ML-r2SCAN+rVV10 gives tetragonal CoPt(100) on top of orthorhombic potassium niobate (100) (remark: this method failed a lab check) a work of separation of 0.9 J/m².

ML-r2SCAN+rVV10 predicts that tetragonal Ba2Nb5O9(001) on top of ε-GaSe(0001) (remark: this method failed a lab check) has a work of separation of 0.6 J/m².

ML-r2SCAN+rVV10 predicts that hexagonal ScAl3C3(10-10) on top of hexagonal molybdenum diselenide (0001) (remark: this method failed a lab check) has a work of separation of 0.5 J/m².

ML-r2SCAN+rVV10 gives trigonal hafnium ditelluride (0001) on top of orthorhombic BaAu2P4(111) (remark: this method failed a lab check) a work of separation of 0.5 J/m².

ML-r2SCAN+rVV10 predicts that cubic strontium telluride (100) on top of zircon-type calcium chromate (100) (remark: this method failed a lab check) has a work of separation of 0.5 J/m².

ML-r2SCAN+rVV10 gives tetragonal tin(101) on top of trirutile magnesium antimonate (001) (remark: this method failed a lab check) a work of separation of 2.1 J/m².

ML-r2SCAN+rVV10 gives tetragonal thorium oxytelluride (001) on top of C49 zirconium disilicide (010) (remark: this method failed a lab check) a work of separation of 1.3 J/m².

ML-r2SCAN+rVV10 gives trigonal platinum diselenide (0001) on top of hexagonal lithium peroxide (0001) (remark: this method failed a lab check) a work of separation of 0.4 J/m².